Machine-learning estimates, not calculations

Task: estimate the surrogate hybrid DFT (HSE06) result for vacancy-assisted diffusion of substitutional silver on scandium sites in bixbyite Sc2O3 (-5 charge state).
Answer: migration barrier 2.23 eV

Task: estimate the ML-estimated DFT (r2SCAN) result for interstitial hydrogen diffusion in bulk 2H-MoS2 (-1 charge state).
Answer: migration barrier 0.64 eV

Q: What does ML-DFT (r2SCAN) give for vacancy-assisted diffusion of substitutional tungsten on aluminum sites in corundum Al2O3 (neutral)?
A: The migration barrier is 3.01 eV.

Task: estimate the ML-DFT (r2SCAN) result for P migration by the interstitial mechanism in TiO2 [I41/amd] (anatase, charge +3).
Answer: migration barrier 1.73 eV

Q: What does ML-predicted DFT (r2SCAN) give for interstitial selenium diffusion in monoclinic HfO2 (+4 charge state)?
A: The migration barrier is 2.82 eV.

Task: estimate the ML-estimated hybrid DFT (HSE06) result for vacancy-assisted diffusion of substitutional nitrogen on silicon sites in 3C-SiC (neutral).
Answer: migration barrier 6.79 eV

Task: estimate the surrogate DFT (r2SCAN) result for vacancy-assisted diffusion of substitutional chlorine on oxygen sites in wurtzite BeO (+3 charge state).
Answer: migration barrier 2.72 eV

Task: estimate the surrogate hybrid DFT (HSE06) result for vanadium migration by the interstitial mechanism in CdTe [F-43m] (zinc-blende, charge 0).
Answer: migration barrier 0.66 eV

Task: estimate the estimated DFT (r2SCAN) result for Ge migration by the vacancy mechanism in TaN [P-6m2] (WC-type, on N's site, paired with a vacancy of N).
Answer: migration barrier 5.15 eV

Q: What does surrogate DFT (r2SCAN) give for interstitial phosphorus diffusion in rhombohedral YOF (+3 charge state)?
A: The migration barrier is 1.59 eV.

Task: estimate the ML-estimated DFT (r2SCAN) result for Ni migration by the interstitial mechanism in CaF2 [Fm-3m] (fluorite-type, charge +1).
Answer: migration barrier 1.64 eV

Task: estimate the ML-estimated hybrid DFT (HSE06) result for Pd migration by the interstitial mechanism in ZnSe [F-43m] (zinc-blende, charge +2).
Answer: migration barrier 0.67 eV

Q: What does estimated DFT (r2SCAN) give for interstitial platinum diffusion in ordered zinc blende In0.5Ga0.5As (+2 charge state)?
A: The migration barrier is 0.78 eV.

Q: What does ML-DFT (r2SCAN) give for In migration by the interstitial mechanism in ZnTe [F-43m] (zinc-blende, charge +1)?
A: The migration barrier is 0.95 eV.

Q: What does surrogate DFT (r2SCAN) give for interstitial antimony diffusion in orthorhombic YF3 (+3 charge state)?
A: The migration barrier is 1.61 eV.

Task: estimate the ML-estimated DFT (r2SCAN) result for vanadium migration by the interstitial mechanism in Si [Fd-3m] (diamond-cubic, charge +1).
Answer: migration barrier 1.42 eV